# Neural-network predictions for possibly hypothetical materials

ML-r2SCAN run on rhombohedral RbNa3Y3ScS8 (R-3m, No. 166), (10-14) slab, from the bulk band edges finished: ionization potential = 5.20 eV
ML-HSE06 run on orthorhombic FeSe2 (Pnnm, No. 58), (110) slab, from the bulk band edges finished: ionization potential = 5.48 eV
ML-HSE06 run on rhombohedral Rb2Ga4O7 (R32, No. 155), (01-18) slab, from the bulk band edges finished: ionization potential = 6.72 eV
ML-HSE06 run on orthorhombic Zn2InNS2 (Imm2, No. 44), (001) slab, from the bulk band edges finished: ionization potential = 5.96 eV
ML-HSE06 run on orthorhombic CuMgV2O6 (Pca21, No. 29), (010) slab, from the bulk band edges finished: ionization potential = 6.44 eV
ML-HSE06 run on monoclinic SrAl2O4 (P21/c, No. 14), (100) slab, from the bulk band edges finished: ionization potential = 7.01 eV
ML-r2SCAN run on rhombohedral Ca2Ti7O16 (R-3, No. 148), (11-23) slab, from the bulk band edges finished: ionization potential = 7.04 eV
ML-r2SCAN run on LaSmAl2O6 (Pmn21), (001) surface, from the bulk band edges (remark: 4f levels left out) finished: ionization potential = 6.44 eV